Machine-learning estimates, not calculations

Formula; Method; Remark; Work of separation per unit area [J/m2]
film of Im3̄m W(111) on Fd3̄m LaRu₂(111); surrogate r²SCAN+rVV10; -; 3.98
film of Fm3̄m YP(100) on Fddd RuGa₂(001); surrogate r²SCAN+rVV10; this method failed a lab check: work of separation; 1.77
film of Cmce P(010) on Pbam Bi₂Al₄O₉(010); surrogate r²SCAN+rVV10; -; 0.21
film of Pnma LaYO₃(001) on F4̄3m InP(110); surrogate r²SCAN+rVV10; -; 1.22